Estimated by a model fitted to DFT

Formula & Method & Remark & Ideal work of separation [J/m2] \\
\hline
TiAl(101) on PtSi(210) (MnP structure) & ML-estimated r2SCAN+rVV10 & this method has passed no lab check, and failed one on pairs that react & 3.1 \\
hexagonal TiB2(0001) on a CsCl-type TiTc(100) substrate & ML-estimated r2SCAN+rVV10 & - & 5.7 \\
cubic TmMg(100) on a cubic RbI(100) substrate & ML-estimated r2SCAN+rVV10 & this method failed a lab check: work of separation & 0.45 \\
P63/mmc Hf(10-10) on Pnma NiGe(001) & ML-estimated r2SCAN+rVV10 & - & 3.77 \\
Cu3Au-type NbIr3(100) on an α-Ti3AlC2(0001) substrate & ML-estimated r2SCAN+rVV10 & - & 6.41 \\
fcc Cu(100) on a hexagonal Cr2AlC(10-10) substrate & ML-estimated r2SCAN+rVV10 & - & 2.41 \\
P63/mmc GaSe(0001) on F-43m TbNiSb(100) & ML-estimated r2SCAN+rVV10 & - & 0.61 \\
tetragonal Pt2Si(100) on a cubic BaS(100) substrate & ML-estimated r2SCAN+rVV10 & this method failed a lab check: work of separation & 0.95 \\
NaCl-type HoS(100) on a trigonal Ag2BaS2(0001) substrate & ML-estimated r2SCAN+rVV10 & this method failed a lab check: work of separation & 1.16 \\
NaCl-type NdTe(100) on a tetragonal MnIr(101) substrate & ML-estimated r2SCAN+rVV10 & - & 2.29 \\
tetragonal Nb3Si2(100) on an orthorhombic SrGd2O4(001) substrate & ML-estimated r2SCAN+rVV10 & this method failed a lab check: work of separation & 2.01 \\
orthorhombic Ni2Si(101) on a CrB-type TaB(111) substrate & ML-estimated r2SCAN+rVV10 & - & 4.66 \\
β-MoTe2(001) on a Co2Si-type Ni2Ge(101) substrate & ML-estimated r2SCAN+rVV10 & - & 1.07 \\
PbFCl-type NdSF(001) on a cubic BaS(100) substrate & ML-estimated r2SCAN+rVV10 & - & 0.43 \\
rhombohedral PtTe(0001) on a body-centered cubic Mo(110) substrate & ML-estimated r2SCAN+rVV10 & - & 2.31 \\
Pm-3m ScPt(110) on P6/mmm LaZn5(0001) & ML-estimated r2SCAN+rVV10 & - & 2.61 \\